Estimates, from a fitted model

# ML-estimated atomic volume [Å³]
Rb2TeC4N4Br2 (space group P21/c): 24.0
CoMgC: 11.55
Nd4O3As0.03N1.97 (space group C2/c): 16.55
Ti₂Ba₂Sb₂OF₂: 21.5
F: 15.15
As₂HgSe₄: 25.5
Si₂Cu₆B: 11.63
Bi₃Ca₄: 31.9
Zn₃TaNd₃Ge₂O₁₄: 13.21
Ba3WBr2O5: 21.7
Ag₅RbTe₃: 26.7
TeAsH9C3OF4: 11.44
ScH₁₁Cl₂O₆: 10.69
FeBa₃O₄F: 17.53
LaRbH₂S₂O₉: 13.35
AlEr₂Ge₂: 20.5
NaNdAs₂H₂CO₇ (space group P2₁/c, monoclinic): 12.89
Ba₄HRu₃O₁₂ (space group P6₃mc, hexagonal): 14.04
Pt₂B: 12.77
Zn₄NaP₃: 18.86
Ru₂Zn₂LiC₄N₂O₂₄: 15.62
Os₂Sr: 19.22
Cd₃YbCs₇Se₈S₁₈: 30.6
TaH₅C₃Cl₅O: 16.81
Mg₂LaGe₂ (space group I4/mmm, tetragonal): 22.7
MnH₈B₂F₅: 9.44
ScYbO₃ (space group C2/c, monoclinic): 12.08
Cr₃TlTa₅Se₃S₁₁: 19.52
Ba2LiZn3O6: 14.20
Nb₅P₃: 15.60
PBa₂IO₇: 16.56
BiCo₁₄MnYb₈Sb₁₂: 18.56